Estimated by a model fitted to DFT

[ML-r2SCAN] TiO2 (P42/mnm), copper migration by the vacancy mechanism, rutile, on Ti's site, paired with a vacancy of Ti, charge -6: rate-limiting migration barrier = 1.52 eV
[ML-estimated HSE06] Sc2O3 (Ia-3), vacancy-mediated Re diffusion, bixbyite, on Sc's site, paired with a vacancy of Sc, charge -4: energy barrier for diffusion (excluding formation) = 2.73 eV